Surrogate-model predictions

NiB(010) on a PtCoO₂(0001) substrate by surrogate r²SCAN+rVV10 -> separation work 4.5 J/m^2
MoSi₂(001) on an IrF₃(10-14) substrate by surrogate r²SCAN+rVV10 (remark: this method failed a lab check: work of separation) -> separation work 3.3 J/m^2
Mo₃Si(111) on a cubic C(111) substrate by surrogate r²SCAN+rVV10 (remark: this method failed a lab check: work of separation) -> separation work 6.1 J/m^2
Pca21 HfO2(210) on F-43m BeSe(110) by surrogate r²SCAN+rVV10 -> separation work 1.2 J/m^2